{"compound": "BaTiO₃(100) [P4mm] contacted by NbP(001) [I4₁md]", "method": "ML-r2SCAN+rVV10 with HSE06 band edges", "remark": "this method failed a lab check", "electron barrier height [eV]": 0.20}
{"compound": "Si₂GeN₄(100) [Aea2] contacted by TiH₂(112) [I4/mmm]", "method": "ML-r2SCAN+rVV10 with HSE06 band edges", "remark": "this method failed a lab check", "electron barrier height [eV]": 2.78}
{"compound": "CaS(100) [Fm3̄m] contacted by Ag(111) [Fm3̄m]", "method": "ML-r2SCAN+rVV10 with HSE06 band edges", "remark": "this method failed a lab check", "electron barrier height [eV]": 1.05}
{"compound": "SrV₂O₆(001) [Pnma] contacted by LiZn(100) [Fd3̄m]", "method": "ML-r2SCAN+rVV10 with HSE06 band edges", "remark": "this method failed a lab check", "electron barrier height [eV]": 0.54}